# ML estimates for known or invented materials (not simulated directly)

Calculations on an I4/mcm Co2B(110)/P41212 TeO2(101) stack with ML-r2SCAN+rVV10 (remark: this method failed a lab check) yield a work of separation of 2.00 J/m².

Calculations on the interface of Ge0.25Si0.75 with Si, strained to Si0.4375Ge0.5625 (001) with ML-HSE06+SOC (remark: this method failed a lab check) yield a hole barrier from the first layer into the second of 0.12 eV.

With ML-r2SCAN+rVV10, we obtain for RbLaHgSe3 (Cmcm) a predicted band gap of 1.74 eV.

Calculations on SnMgBi2N6 (R3) with ML-r2SCANh yield an electronic permittivity of 8.8.

With ML-r2SCAN meta-GGA, we obtain for Y3Po2Se7S3 (P1) a hole mass of 0.91 m_e.

Calculations on Ag3Cu3Ta2Sr4O12 (P63/mcm) (temperature: 300) with ML-r2SCAN meta-GGA yield a mean lattice thermal conductivity with one isotope of each element at 300 K by the Boltzmann equation in r2SCAN of 1.58 W/(m K).

Calculations on Gd2O2(SiO3) (C2/c) with ML-r2SCAN+D4 yield a shear modulus of 55 GPa.

With ML-PBEsol+U, we obtain for Sm2MgWO6 (P21/c) (remark: without LO-TO splitting) a highest zone-center phonon of 705 cm-1.

With ML-r2SCAN meta-GGA, we obtain for Tl-doped hcp-Co at 450 K a free energy of segregation to grain boundaries of -0.84 eV.

With ML-r2SCAN+rVV10, we obtain for AgCuHgGaS4 (I-4) a formation energy of -0.40 eV/atom.

Calculations on the neutral O vacancy (VO) in CuY2B8O16 (P21/c) (O-rich) with ML-r2SCAN meta-GGA yield a formation energy of 5.12 eV.

With ML-r2SCAN+rVV10, quasi-harmonic to first order, we obtain for Zn3SrS2O2 (P42/mbc) a mean linear thermal expansion at 300 K by r2SCAN of 10.1 10⁻⁶/K.

Calculations on Al2GaAs3 (P3m1) with ML-r2SCAN+rVV10 yield a predicted band gap of 1.61 eV.

With ML-HSE06 hybrid DFT, we obtain for magnesium tetrafluoroborate (Cmcm) a predicted band gap of 10.26 eV.

Calculations on a (10-10)-oriented TaCoO3 surface (R-3c) with ML-r2SCAN+U+rVV10 yield a surface energy of 1.31 J/m2.

With ML-r2SCAN+rVV10, we obtain for Na6H6ClP5 (P21) an electron effective mass of 0.83 m_e.

With ML-r2SCAN+rVV10, we obtain for a (113)-oriented Nb2Ti surface (Fmmm) a work function of 4.57 eV.

Calculations on Ti3Mn2S8 (C2/m) with ML-r2SCAN meta-GGA yield an electron effective mass of 0.90 m_e.

Calculations on a (20-1)-oriented Pt2Nd3 surface (C2/m) with ML-r2SCAN meta-GGA yield a work function of 2.90 eV.

Calculations on a neutral O vacancy in TbCrO4 (I41/amd) (O-rich) with ML-r2SCAN meta-GGA yield a formation energy of 4.27 eV.

Calculations on a-SiO2-B2O3-MgO (molar ratio 80:14.3:5.7) with ML-r2SCAN with HSE06's shift (remark: a learned potential made the glass; this method failed a lab check) yield a predicted Tauc gap of 7.76 eV.

With ML-r2SCAN+rVV10, we obtain for Tl5At3Br2 (C2/m) (remark: without LO-TO splitting) a highest zone-center phonon of 108 cm-1.

With an ML model of a dielectric-dependent hybrid+SOC, we obtain for the interface of Ca0.5Pb0.5Hf0.25Sn0.75O3 with Na0.5K0.5SbO3, strained to PrScO3 (001) (remark: this method failed a lab check) an electron barrier from the first layer into the second of -3.18 eV.

Calculations on a (10-10)-oriented Al2Ta3Hf19N26 surface (P3) with ML-r2SCAN meta-GGA yield a work function of 3.32 eV.